ML-DFT (r2SCAN) predicts that a-Mg0.54Si0.4Ti0.06OxNy (N/(N+O) = 0.4) (remark: a learned potential made the glass) has a predicted Eg (with band tails) of 2.61 eV. ML-r2SCAN+D3 gives amorphous Ge11Se64S25 (remark: a learned potential made the glass) a predicted band gap excluding tail states of 1.87 eV. ML-DFT (r2SCAN) predicts that a-Si0.7La0.3OxNy (N/(N+O) = 0.18) (remark: a learned potential made the glass) has a predicted Eg (with band tails) of 3.59 eV. ML-hybrid DFT (HSE06) predicts that a-S14Si24Te62 (remark: a learned potential made the glass) has a predicted band gap excluding tail states of 1.76 eV. ML-r2SCAN+D3 gives a-As35Ge8Sb12Se11Te34 (remark: a learned potential made the glass) a predicted band gap excluding tail states of 1.14 eV. ML-DFT (r2SCAN) gives amorphous La66Ta29Ti5 oxide (remark: a learned potential made the glass) a predicted Eg (with band tails) of 3.90 eV. ML-r2SCAN+D3 gives a-As51S49 (remark: a learned potential made the glass) a predicted band gap excluding tail states of 1.91 eV. ML-hybrid DFT (HSE06) predicts that amorphous Ge28As7Te17Se27S21 (remark: a learned potential made the glass) has a predicted band gap excluding tail states of 1.96 eV. ML-r2SCAN+D3 gives amorphous Sb26Ge14Si10Se50 (remark: a learned potential made the glass) a predicted band gap excluding tail states of 1.44 eV. ML-DFT (r2SCAN) predicts that a-Al0.85Ti0.11Ta0.04OxNy (N/(N+O) = 0.06) (remark: a learned potential made the glass) has a predicted Eg (with band tails) of 2.88 eV. ML-hybrid DFT (HSE06) predicts that a-As16Ge9Se44Te31 (remark: a learned potential made the glass) has a predicted band gap excluding tail states of 1.77 eV. ML-hybrid DFT (HSE06) predicts that a-As10Ge16S30Sb31Si13 (remark: a learned potential made the glass) has a predicted band gap excluding tail states of 1.67 eV. ML-DFT (r2SCAN) predicts that amorphous Si42Y30Sr28 oxynitride with 23% N (remark: a learned potential made the glass) has a predicted Eg (with band tails) of 3.25 eV. ML-hybrid DFT (HSE06) predicts that amorphous Si41La32Mg27 oxide (remark: a learned potential made the glass) has a predicted Eg (with band tails) of 5.58 eV. ML-DFT (r2SCAN) gives a-Si0.63Y0.25Al0.12O1.815 (remark: a learned potential made the glass) a predicted Eg (with band tails) of 4.71 eV. ML-DFT (r2SCAN) gives amorphous Al37Ta32Si26Y5 oxide (remark: a learned potential made the glass) a predicted Eg (with band tails) of 3.84 eV. ML-hybrid DFT (HSE06) predicts that a-Ge11Se83Si6 (remark: a learned potential made the glass) has a predicted band gap excluding tail states of 2.39 eV. ML-DFT (r2SCAN) predicts that amorphous Si52Ta30Y18 oxynitride with 29% N (remark: a learned potential made the glass) has a predicted Eg (with band tails) of 2.82 eV. ML-hybrid DFT (HSE06) predicts that amorphous Si62Mn38 oxide (remark: a learned potential made the glass) has a predicted Eg (with band tails) of 4.34 eV. ML-hybrid DFT (HSE06) predicts that a-As22Ge6S66Se6 (remark: a learned potential made the glass) has a predicted band gap excluding tail states of 2.85 eV. ML-DFT (r2SCAN) gives a-Si0.42Mg0.27Y0.23Al0.08O1.575 (remark: a learned potential made the glass) a predicted Eg (with band tails) of 4.48 eV. ML-hybrid DFT (HSE06) predicts that a-Si0.47Y0.47Sc0.06OxNy (N/(N+O) = 0.23) (remark: a learned potential made the glass) has a predicted Eg (with band tails) of 4.50 eV. ML-r2SCAN+D3 gives amorphous Ge12Sb13Se75 (remark: a learned potential made the glass) a predicted band gap excluding tail states of 1.46 eV. ML-hybrid DFT (HSE06) predicts that amorphous As25Sb28Te47 (remark: a learned potential made the glass) has a predicted band gap excluding tail states of 1.24 eV. ML-DFT (r2SCAN) gives a-La0.69Si0.21Sc0.1O1.605 (remark: a learned potential made the glass) a predicted Eg (with band tails) of 4.15 eV. ML-hybrid DFT (HSE06) gives a-As22Ge24Se54 (remark: a learned potential made the glass) a predicted band gap excluding tail states of 2.07 eV. ML-DFT (r2SCAN) predicts that a-Sr0.56Si0.28Mg0.16O1.28 (remark: a learned potential made the glass) has a predicted Eg (with band tails) of 3.80 eV. ML-hybrid DFT (HSE06) predicts that amorphous Sb80La20 oxide (remark: a learned potential made the glass) has a predicted Eg (with band tails) of 3.75 eV. ML-hybrid DFT (HSE06) predicts that a-Ge30S38Se32 (remark: a learned potential made the glass) has a predicted band gap excluding tail states of 2.69 eV. ML-hybrid DFT (HSE06) gives amorphous Sn78Ta22 oxynitride with 8% N (remark: a learned potential made the glass) a predicted Eg (with band tails) of 3.33 eV. ML-DFT (r2SCAN) predicts that a-Ga0.8Sr0.12Mg0.08OxNy (N/(N+O) = 0.07) (remark: a learned potential made the glass) has a predicted Eg (with band tails) of 2.94 eV. ML-r2SCAN+D3 gives amorphous Ge15Si10Ga45Se30 (remark: a learned potential made the glass) a predicted band gap excluding tail states of 1.63 eV.